Au5In2 (space group C2) / ML-DFT-r2SCAN / modulus of rigidity: 18.3 GPa
ordered Sb3AsSe1.5S0.5 (space group C2/m) / ML-r2SCAN+rVV10 / modulus of rigidity: 21.4 GPa